Estimates for ideal, clean interfaces

At the estimated r2SCAN+rVV10 level, cubic MgAu(100) on top of cubic ZrMo2(100) shows a work of separation per unit area of 3.2 J/m².
At the estimated r2SCAN+rVV10 level, CsCl-type ThTe(110) on top of WC-type MoP(0001) shows a work of separation per unit area of 3.14 J/m².
According to estimated r2SCAN+rVV10, cubic YZn(100) on top of orthorhombic Bi2TeO6(010) (remark: this method failed a lab check: work of separation) has a work of separation per unit area of 6.64 J/m².
According to estimated r2SCAN+rVV10, P42/mnm IrO2(100) on Pnma SrCaGe(100) (remark: this method failed a lab check: work of separation) has a work of separation per unit area of 2.83 J/m².